Surrogate-model predictions

Task: estimate the surrogate HSE06 result for vacancy-mediated C diffusion in In2O3 (Ia-3) (bixbyite, on O's site, paired with a vacancy of O, charge +2).
Answer: migration barrier 1.83 eV